Surrogate-model predictions

We ran ML-predicted HSE06 on vanadium (V, which isn't a vacancy) on C's site next to interstitial Na in 4H-SiC (P63mc) (remark: shallow levels aren't counted) and found that its (2+/1+) double donor level above the valence band is 1.44 eV.
When a phosphorus-on-hafnium substitution next to a vanadium interstitial in m-HfO2 is calculated with ML-estimated HSE06, the binding energy of the complex (P(Hf)[3-] + vanadium(i)[0] → (P(Hf)–vanadium(i))[3-], energy released on pairing) is 2.21 eV.
We ran ML-estimated HSE06 on the vanadium interstitial neighboring the N interstitial in alpha-quartz silica (P3221) (remark: shallow levels aren't counted) and found that its (+2/+1) defect level above the top of the valence band is 1.21 eV.
When the Fe_Al-Ga_Al complex in α-Al2O3 is calculated with ML-predicted HSE06, the association energy for Fe_Al(-1) + Ga_Al(0) → Fe_Al–Ga_Al(-1) is 0.02 eV.
When In on Si's site next to Zn on Si's site in c-Si is calculated with ML-estimated HSE06 (remark: shallow levels aren't counted), the location of ε(0/-1) above the valence band edge is 0.51 eV.
When substitutional In on the Zr site and the Se_O substitutional defect side by side in monoclinic ZrO2 (P21/c) is calculated with ML-estimated HSE06, the binding energy associated with In_Zr(-1) + Se_O(0) → In_Zr–Se_O(-1) is 0.5 eV.
We ran surrogate HSE06 on the N_i defect in the first coordination shell of a vacancy on the Ga sublattice in wurtzite GaN (P63mc) and found that its reaction energy gain for v_Ga(-2) + N_i(+1) → v_Ga–N_i(-1) is 3.82 eV.
We ran surrogate HSE06 on Ar on interstitial sites [0] in AlN (P63mc) (wurtzite) and found that its activation energy for migration is 1.08 eV.